Machine-learning estimates, not calculations

Q: What does ML-predicted r2SCAN+rVV10 give for the N-terminated TaN(10−12) (tungsten carbide type)–Ce(111) interface (remark: this method has passed no lab check, and failed one on pairs that react)?
A: The work of separation is 3.73 J/m².

Task: estimate the ML-predicted r2SCAN+rVV10 result for FeSn(0001) (P6/mmm) deposited on PtSn₂(110) (Fm-3m).
Answer: work of separation 2.14 J/m²